- (011)-oriented orthorhombic SrTb2Se4 surface (Pnma): ML-RPBE DFT-RPBE adsorption energy E_ads of H 0.96 eV
- (112)-oriented tetragonal PtNi surface (I41/amd): ML-r²SCAN r²SCAN ΔE_ads(O) 0.68 eV
- (010)-oriented orthorhombic Ni2Os surface (Cmcm): ML-RPBE energy of adsorption of CH3 (GGA-RPBE) 0.53 eV
- (01-12)-oriented rhombohedral Ta2Cr2C3 surface (R-3m): ML-BEEF-vdW, on RPBE's structures H adsorption energy (BEEF-vdW) -0.51 eV
- (100)-oriented cubic Si4Re6O19 surface (I23): an ML model of the study of adsorption in HSE06+D4 (starting from r2SCAN's structures) adsorption energy ΔE_H calculated with HSE06+D4 -1.43 eV
- (114)-oriented tetragonal RhNi12CuZn2 surface (P4/mmm): ML-RPBE DFT-RPBE adsorption energy E_ads of N -0.18 eV
- TlTi10Ga26O5 (Cmcm), (150) surface: ML-RPBE energy of adsorption of OH (GGA-RPBE) -0.89 eV
- ScCaSn (Cmcm), (010) surface: ML-RPBE energy of adsorption of CO (GGA-RPBE) -0.90 eV
- (100)-oriented tetragonal AlCo5Ga2 surface (I4/mmm): an ML model of the study of adsorption in HSE06 (starting from r2SCAN's structures) Ead of H using HSE06 -0.80 eV
- (10-10)-oriented rhombohedral Pd3Te8 surface (R-3): ML-RPBE DFT-RPBE adsorption energy E_ads of C 4.42 eV
- (01-12)-oriented rhombohedral FeCu3 surface (R-3m): ML-r²SCAN r2SCAN Ead(H2O) -0.52 eV
- (11-2)-oriented monoclinic Sr18Hf3Ge6Pd surface (Cm): an ML model of the study of adsorption in HSE06+D4 (starting from r2SCAN's structures) adsorption energy ΔE_S calculated with HSE06+D4 -3.59 eV